Ca$_2$MgAu$_3$In$_4$ [P-4m2] by ML-r2SCAN meta-GGA → reflectance at the dip minimum 47.3 %
Ca6Ga4CuGe4P6 [P-42m] by ML-r2SCAN+rVV10 → L* value 67.0
ordered Pt$_3$Al$_{0.25}$In$_{0.75}$ [Immm] by ML-r2SCAN meta-GGA → spectral extent of optical hyperbolicity 0.000 eV
Ca4Y2Zr3N9 [Amm2] by ML-r2SCAN meta-GGA → imaginary dielectric function ε$_2$ (interband only) at 3 eV 4.33